Approximate values: calculated results with some random noise added.

The entry for the Sc_Si–Sc_Si center in 4H-CSi records the approximate HSE06 binding energy (positive if they attract) (between neutral defects) as about 0.20 eV.
For La4Ti3O12 (01-12) (R-3) on top of Ga2O3 (100) (C2/m), the valence offset (film less substrate) at the approximate r²SCAN+rVV10 with HSE06 band edges level of theory is 0.6 eV.
Entry for the V_Ga–Te_As center in ZB AsGa (remark: v_Ga can rearrange into a lower defect): approximate HSE06 binding energy (positive if they attract) (Fermi level at mid-gap) = about 1.46 eV.
For Ti hopping between interstitial positions in rock-salt MgO (No. 225, q=+4) (remark: In r2SCAN another form that isn't compact lies up to 0.3 eV below the one that the barrier counts from), we find the approximate HSE06 migration barrier (in all three dimensions) to be 2.5 eV.
If you need the binding energy (positive if they attract) (between neutral defects) for Ga on Hf's site next to Ta on Hf's site in HfZrO4 (Pc, an ordered alloy), approximate HSE06 gives about 4.07 eV.
The table lists the approximate HSE06 migration barrier (within the (1 0 0) plane) for H hopping between interstitial positions in monoclinic O2Zr (No. 14, q=+1) as about 0.54 eV.
We consider vacancy-mediated Al diffusion on the Rh sublattice in fcc Rh (No. 225), for which the approximate r2SCAN top of the highest hop in which the guest moves is 1.0 eV.
Here the segregation energy at the deepest site for Ga-doped Ti at 750 K is given by approximate r2SCAN as about -0.12 eV.
